Surrogate-model predictions

With surrogate r2SCAN+rVV10, we obtain for a fcc Al (110)/orthorhombic CaCl₂ (100) stack (remark: this method failed a lab check: work of separation) a work of separation of 0.3 J m-2. Calculations on a cubic SrMg (111)/hexagonal Ti₂GaC (0001) stack with surrogate r2SCAN+rVV10 yield a work of separation of 2.3 J m-2. With surrogate r2SCAN+rVV10, we obtain for a cubic TbHg (111)/cubic InSb (110) stack (remark: this method failed a lab check: work of separation) a work of separation of 1.9 J m-2. Calculations on a fcc Cu (100)/CsCl-type HoHg (111) stack with surrogate r2SCAN+rVV10 yield a work of separation of 2.6 J m-2. Calculations on a wurtz-stannite Cu₂CdSiSe₄ (110)/trigonal CaCd₂P₂ (10-11) stack with surrogate r2SCAN+rVV10 yield a work of separation of 0.6 J m-2. With surrogate r2SCAN+rVV10, we obtain for Pnma CoB(210) on Fm-3m HoN(100) (remark: this method failed a lab check: work of separation) a work of separation of 2.1 J m-2. Calculations on a cubic LaRu₂ (100)/hexagonal LaGa₂ (10-12) stack with surrogate r2SCAN+rVV10 yield a work of separation of 2.6 J m-2. With surrogate r2SCAN+rVV10, we obtain for a tetragonal TiAl (110)/cubic SrHg (111) stack a work of separation of 1.7 J m-2. Calculations on a fcc Co (110)/cubic LaPb₃ (110) stack with surrogate r2SCAN+rVV10 yield a work of separation of 2.6 J m-2. With surrogate r2SCAN+rVV10, we obtain for a cubic GaN (100)/β-BeO₂H₂ (001) stack a work of separation of 4.2 J m-2. Calculations on a cubic Tl₂PtCl₆ (110)/cubic OsSi (110) stack with surrogate r2SCAN+rVV10 yield a work of separation of 0.9 J m-2. Calculations on a tetragonal Zr₂Ni (211)/orthorhombic BaPd (010) stack with surrogate r2SCAN+rVV10 yield a work of separation of 1.8 J m-2.